Estimated by a model fitted to DFT

TmMg (100) (Pm-3m) deposited on Sr<sub>4</sub>As<sub>2</sub>O (001) (I4/mmm)
functional: surrogate r²SCAN+rVV10
remark: this method failed a lab check: work of separation
work of interfacial separation: 1.06 J m⁻²

MgAu (100) (Pm-3m) deposited on MgSiN<sub>2</sub> (100) (Pna2<sub>1</sub>)
functional: surrogate r²SCAN+rVV10
remark: this method failed a lab check: work of separation
work of interfacial separation: 1.79 J m⁻²

Cmc21 WP2(010) on Pna21 MgSiN2(100)
functional: surrogate r²SCAN+rVV10
remark: this method failed a lab check: work of separation
work of interfacial separation: 1.69 J m⁻²

Nb<sub>3</sub>Au (110) (Pm-3n) deposited on Li (110) (Im-3m)
functional: surrogate r²SCAN+rVV10
work of interfacial separation: 2.24 J m⁻²

Os(0001) on TiSi2(111) (C49 structure)
functional: surrogate r²SCAN+rVV10
remark: this method has passed no lab check, and failed one on pairs that react
work of separation (WoS): 4.14 J m⁻²

Pb (001) coating on tetragonal zirconia-type ZrO<sub>2</sub> (101)
functional: surrogate r²SCAN+rVV10
remark: this method failed a lab check: a work of adhesion's change between two substrates
work of separation (WoS): 0.41 J m⁻²

NbGe<sub>2</sub> (0001) (P6<sub>2</sub>22) deposited on Ba<sub>2</sub>Bi<sub>2</sub>O<sub>5</sub> (10-1) (P2<sub>1</sub>/c)
functional: surrogate r²SCAN+rVV10
remark: this method failed a lab check: work of separation
work of interfacial separation: 1.15 J m⁻²

CuSe<sub>2</sub> (010) (Pnnm) deposited on AgGaTe<sub>2</sub> (101) (I-42d)
functional: surrogate r²SCAN+rVV10
remark: this method failed a lab check: work of separation
work of interfacial separation: 0.32 J m⁻²

SnF<sub>4</sub> (001) (I4/mmm) deposited on MgAl<sub>2</sub>O<sub>4</sub> (100) (Fd-3m)
functional: surrogate r²SCAN+rVV10
work of interfacial separation: 2.09 J m⁻²

P-6m2 WC(11-20) on R-3m Ca2AsI(0001)
functional: surrogate r²SCAN+rVV10
remark: this method failed a lab check: work of separation
work of interfacial separation: 0.43 J m⁻²

NdHg (111) (Pm-3m) deposited on Al (100) (Fm-3m)
functional: surrogate r²SCAN+rVV10
work of interfacial separation: 1.91 J m⁻²

TaN (10-11) (P-62m) deposited on CuMnAs (001) (P4/nmm)
functional: surrogate r²SCAN+rVV10
work of interfacial separation: 2.7 J m⁻²

La (111) coating on corundum-type Al<sub>2</sub>O<sub>3</sub> (0001)
functional: surrogate r²SCAN+rVV10
remark: this method failed a lab check: a work of adhesion's change between two substrates
work of separation (WoS): 1.9 J m⁻²

Pt<sub>2</sub>B (0001) (P6<sub>3</sub>/mmc) deposited on AgGaS<sub>2</sub> (103) (I-42d)
functional: surrogate r²SCAN+rVV10
remark: this method failed a lab check: work of separation
work of interfacial separation: 1.77 J m⁻²

HoTe (100) (Fm-3m) deposited on Sr (10-10) (P6<sub>3</sub>/mmc)
functional: surrogate r²SCAN+rVV10
work of interfacial separation: 0.92 J m⁻²

YB<sub>12</sub> (110) (Fm-3m) deposited on YbIn (110) (Pm-3m)
functional: surrogate r²SCAN+rVV10
work of interfacial separation: 3.04 J m⁻²